Estimated by a model fitted to DFT

a Fd-3m YRh2(111)/Cmcm hafnium digermanide (010) stack was studied in ML-estimated r2SCAN+rVV10, where its work of separation equals 3.4 J/m². a P-3m1 titanium diselenide (0001)/Fm-3m titanium nitride (100) stack was studied in ML-estimated r2SCAN+rVV10, where its work of separation equals 1.2 J/m². Within ML-estimated r2SCAN+rVV10, a Pm-3m YbIn(100)/Ibam silicon diselenide (010) stack (remark: this method failed a lab check: work of separation) is found to have a work of separation of 1.5 J/m². a P63/mmc Pt2Si3(0001)/P-3m1 MgAl2C2(10-11) stack was studied in ML-estimated r2SCAN+rVV10 (remark: this method failed a lab check: work of separation), where its work of separation equals 2.1 J/m².